Machine-learning estimates, not calculations

ML-r2SCAN+rVV10 run on PbI2(0001) on SrTiO3(110) finished: interface separation energy = 0.27 J m-2